formula & symmetry & case & method & remark & result \\
\hline
SnNbSe2 & P-6m2 & - & ML-r2SCAN+rVV10 & - & enthalpy of formation -0.76 eV atom⁻¹ \\
CaHfO4Sr2 & Pnnm & - & ML-r2SCAN & - & bulk elastic modulus 108 GPa \\
Li3Y7NpAs2Se3O8 & R-3m & - & ML-r2SCAN+rVV10 & - & electron effective mass m* 2.33 m_e \\
SrSe (100)/InPO4 (112) junction & - & - & ML-r2SCAN+rVV10 with HSE06 band edges & - & valence band offset ΔEv (positive if lower in InPO4) 2.39 eV \\
Au4CuLa5ScY2 & Pmmm & - & ML-r2SCAN & - & electrical resistivity at 300 K 113 μΩ-cm \\
Fm-3m Cu(111) on Fm-3m BaF2(111), fit 2 & - & - & ML-r2SCAN+rVV10 & this method failed a lab check & work of separation 0.50 J/m^2 \\
Na2O8Si2Te & Cm & - & ML-r2SCAN+U & - & predicted electronic band gap 3.38 eV \\
Ta2MoN5 & Cmcm & - & ML-r2SCAN & - & enthalpy of formation -0.86 eV atom⁻¹ \\
amorphous Ga0.08Se0.08S0.84 & - & - & ML-r2SCAN+rVV10 & a learned potential made the glass & modulus of elasticity 12.3 GPa \\
amorphous Ta0.4Si0.32Ti0.17Zr0.11O2.2 & - & - & an ML model of a learned potential & - & mass density (ρ) 4.70 g cm⁻³ \\
amorphous Al0.51Ga0.46Ti0.03O1.515 & - & - & ML-r2SCAN+rVV10 & a learned potential made the glass & mass density (ρ) 4.15 g cm⁻³ \\
Eu3V2O7 & I4/mmm & - & ML-r2SCAN & - & unscreened plasma frequency ωp from the r²SCAN functional 1.25 eV \\
O9Rh4Te3 & P3_1 & - & ML-r2SCAN & - & bulk elastic modulus 69 GPa \\
ordered AlSb0.25As0.75 & P-43m & - & ML-r2SCAN+rVV10 & - & average linear thermal expansion coefficient at room temperature 4.4 10⁻⁶/K \\
amorphous Ge0.42As0.17Se0.41 & - & - & ML-HSE06 & a learned potential made the glass & predicted electronic band gap ignoring tail states 1.71 eV \\
O5Sr2Ti2 & Pbam & - & ML-r2SCAN+U+rVV10 & - & bulk elastic modulus 141 GPa \\
Ge5SiSn & P222_1 & (201)-oriented surface & ML-r2SCAN & - & E_surf 1.05 J/m^2 \\
Au(001) on LiF(110) (rock salt structure) & - & - & ML-r2SCAN+rVV10 with HSE06 band edges & - & electron Schottky barrier 6.49 eV \\
amorphous Cu0.57Ge0.13P0.3 & - & - & ML-r2SCAN & a learned potential made the glass; the modulus is about 15% above a fully relaxed glass's & modulus of elasticity 71 GPa \\
amorphous silicon lanthanum oxynitride (La/(Si+La) = 0.28, N/(N+O) = 0.48) & - & - & ML-r2SCAN with HSE06's shift & a learned potential made the glass; this method failed a lab check & predicted Tauc-plot optical bandgap 4.55 eV \\
B2OSSe2Tl2 & P-1 & - & ML-r2SCAN & without LO-TO splitting & highest Γ-point phonon frequency 1302 cm-1 \\
Hf2Mg2TiInB6C & P-3m1 & - & ML-r2SCAN & - & shear elastic modulus 100 GPa \\
InP & P63mc & (0001) surface & ML-RPBE & - & ΔE_H (RPBE) 0.19 eV \\
C10H26O6P2Sn & P-1 & - & ML-HSE06 & - & predicted electronic band gap 6.22 eV \\